Surrogate-model predictions

I4/mcm Mo5Si3(101) on C2/m As2Te3(100) was studied in ML-estimated r2SCAN+rVV10 (remark: this method failed a lab check: work of separation), where its work of separation equals 2.3 J/m².